Rough figures, taken from calculations and perturbed at random.

Based on approximate DFT-r2SCAN, the migration barrier for 3D diffusion for $\mathrm{Ru_{i}}$ migration in In$_2$O$_3$ (indium(III) oxide) (No. 206, bixbyite, q=+2) (remark: At the highest saddle the closed shell isn't the lowest electronic state; If the spin changes on the way, to 2 unpaired electrons, the barrier in r2SCAN could be as low as 2.16 eV) is estimated at 3.11 eV.
Within approximate DFT-HSE06, the association energy for neutral defects (energy cost of separating the pair) for a Ga-site vacancy adjacent to antisite Zn on the Ga sublattice in InGaZnO$_4$ (IGZO) (No. 10, long-range-ordered alloy) (remark: the host may rearrange around Zn_Ga–v_Ga(0); the host may rearrange around v_Ga(0); v_Ga can rearrange into a lower defect) comes to 1.68 eV.
Result for a F-site vacancy adjacent to a Na substitutional on Ca in fluorite calcium fluoride, approximate DFT-r2SCAN level, lowest energy found relative to the nearest-neighbour configuration for defects 4.51 Å apart in charge state 0: about 0.1 eV.
Going by approximate r2SCAN+rVV10 with HSE06 band edges, the barrier height for electrons going from the bottom layer to the top layer for monolayer Mg(OH)$_2$ stacked on monolayer GaS should be 2.7 eV.
The value we adopt for the approximate DFT-HSE06 association energy for neutral defects (energy cost of separating the pair) of Be in an interstitial position adjacent to a P substitutional on N in wurtzite gallium nitride (No. 186) (remark: the host may rearrange around P_N–Be_i(0)) is 0.10 eV.
The approximate DFT-r2SCAN number for the (2+/+) CTL above the VBM of a native O interstitial adjacent to a Ge substitutional on Al in alpha-aluminum oxide (No. 167) is 0.09 eV.
Approximate PBE0 predicts the (2-/3-) CTL above the VBM for a Mg substitutional on Si adjacent to a Ga substitutional on Si in low quartz (silica) (remark: Ga_Si–Mg_Si(-3) may not be converged) to be about 5.15 eV.
In this work, the lowest energy found relative to the nearest-neighbour configuration for defects 5.08 Å apart in charge state +2 for a Sn substitutional on In adjacent to a Si substitutional on In in bixbyite indium(III) oxide at the approximate DFT-r2SCAN level is 0.13 eV.
For Be in place of Ge or Si at the interface of Si0.75Ge0.25 on Si(001) (1.69×10¹⁴ per cm²) (remark: the alloy is an ordered stand-in), we find the approximate DFT-r2SCAN energy change on moving the impurity from the main interface site to the Si site in the bulk of Si$_{0.75}$Ge$_{0.25}$ to be about -0.05 eV.
Within approximate r2SCAN with HSE06 band edges, the n-type barrier height for the Hf$_2$Si/Si (001) interface, with Te segregation (remark: this method failed its lab check) comes to about 0.58 eV.
At the approximate r2SCAN+rVV10 with HSE06 band edges level, the barrier height for electrons going from the bottom layer to the top layer for monolayer WSeS stacked on monolayer Mo$_x$W$_{1-x}$Te$_2$ (x = 0.75) is about -0.5 eV.
The approximate DFT-HSE06 functional places the association energy for neutral defects (energy cost of separating the pair) for Co in an interstitial position adjacent to a substitutional Ge atom in c-silicon at -0.3 eV.
Method: approximate DFT-r2SCAN; property: unrelaxed work of adhesion; structure: crystalline Nb3Zr on amorphous HfO2 (remark: a learned potential made the glass); value: 2.86 J m-2.
Here the barrier height for holes going from the first layer to the second layer for the InAs/In$_x$Al$_{1-x}$As (x = 0.25) heterojunction on a (001) InP substrate is given by approximate HSE06+SOC as 0.5 eV.
